At the ML model of a learned potential level, amorphous Si53La31Al16 oxide shows a mass density of 3.7 g/cm³.
According to an ML model of a learned potential, amorphous Si59Y41 oxynitride with 37% N has a mass density of 3.9 g/cm³.
At the ML model of a learned potential level, Ga–Sb–S glass (9 at.% Ga, 27 at.% Sb and 64 at.% S) shows a mass density of 3.8 g/cm³.
According to an ML model of a learned potential, amorphous Al42Si21La22Ta15 oxide has a mass density of 4.5 g/cm³.
According to an ML model of a learned potential, Ge–Si–Sb–Te–S glass (31 at.% Ge, 19 at.% Si, 9 at.% Sb, 11 at.% Te and 30 at.% S) has a mass density of 3.6 g/cm³.
At the ML model of a learned potential level, As–Te glass (58 at.% As and 42 at.% Te) shows a mass density of 5.2 g/cm³.
At the ML model of a learned potential level, Ge–Se–S glass (42 at.% Ge, 8 at.% Se and 50 at.% S) shows a mass density of 3.4 g/cm³.
According to an ML model of a learned potential, amorphous Ge11Sb10Te65Se14 has a mass density of 5.5 g/cm³.
According to an ML model of a learned potential, Si-Sr-O-N glass (cation ratio Si:Sr = 69:31, N/(N+O) = 0.18) has a mass density of 3.2 g/cm³.
According to an ML model of a learned potential, Si-Mg-Ti-O-N glass (cation ratio Si:Mg:Ti = 58:26:16, N/(N+O) = 0.1) has a mass density of 2.7 g/cm³.
According to an ML model of a learned potential, amorphous Si46Al31Sc17La6 oxynitride with 11% N has a mass density of 3.1 g/cm³.
According to an ML model of a learned potential, amorphous As28Si20Se13S23Te16 has a mass density of 3.4 g/cm³.
According to an ML model of a learned potential, amorphous Si51Al49 oxynitride with 26% N has a mass density of 2.7 g/cm³.
At the ML model of a learned potential level, Ga–Si–As–Te–Se glass (12 at.% Ga, 6 at.% Si, 12 at.% As, 48 at.% Te and 22 at.% Se) shows a mass density of 4.9 g/cm³.
According to an ML model of a learned potential, Ge–Sb–Se glass (16 at.% Ge, 8 at.% Sb and 76 at.% Se) has a mass density of 4.3 g/cm³.
According to an ML model of a learned potential, amorphous As96Ta4 oxynitride with 22% N has a mass density of 4.1 g/cm³.
At the ML model of a learned potential level, Ge–Sb–Se glass (37 at.% Ge, 29 at.% Sb and 34 at.% Se) shows a mass density of 5.2 g/cm³.
At the ML model of a learned potential level, amorphous Mg oxynitride with 32% N shows a mass density of 2.9 g/cm³.
According to an ML model of a learned potential, Si-Sr-O-N glass (cation ratio Si:Sr = 96:4, N/(N+O) = 0.14) has a mass density of 2.5 g/cm³.
According to an ML model of a learned potential, Si0.5Sr0.34Y0.16Ox glass has a mass density of 3.6 g/cm³.
At the ML model of a learned potential level, Ga–Sb–Se glass (8 at.% Ga, 13 at.% Sb and 79 at.% Se) shows a mass density of 4.6 g/cm³.
According to an ML model of a learned potential, TeYOx glass (Te:Y = 77:23) has a mass density of 4.7 g/cm³.
At the ML model of a learned potential level, As–Sb–Se glass (44 at.% As, 23 at.% Sb and 33 at.% Se) shows a mass density of 4.9 g/cm³.
At the ML model of a learned potential level, Sb–Te–Se–S glass (18 at.% Sb, 19 at.% Te, 44 at.% Se and 19 at.% S) shows a mass density of 4.7 g/cm³.